Output of a DFT surrogate for possibly hypothetical materials.

CoCrHfB2 (I-4m2)
functional: ML-r²SCAN
incompressibility: 235 GPa

radium dibromide (Pnma), (001)-oriented surface, from the bulk band edges
functional: ML-HSE
ionisation energy: 6.70 eV

amorphous Ge–Sb–Se–S (21 at.% Ge, 17 at.% Sb, 52 at.% Se and 10 at.% S)
functional: an ML model of a learned potential
density ρ: 4.36 g/cm³

hexagonal WB2 (10-12) deposited on cubic CdTe (110)
functional: ML-r2SCAN+rVV10
remark: this method failed a lab check
work of separation per unit area: 1.24 J/m2